Rough figures, taken from calculations and perturbed at random

Task: estimate the approximate HSE06 result for Te_As bound to a nearest-neighbour As vacancy with charge 0 in AlAs (zinc-blende).
Answer: activation energy for migration (in all three dimensions) 2.26 eV

Q: What does approximate HSE06 give for the nearest-neighbour configuration of Cd substituting for In and Cd at a site normally held by In in zinc-blende InP (F-43m)?
A: The defect-pair binding energy for Cd_In(-1) + Cd_In(-1) → Cd_In–Cd_In(-2) is -0.31 eV.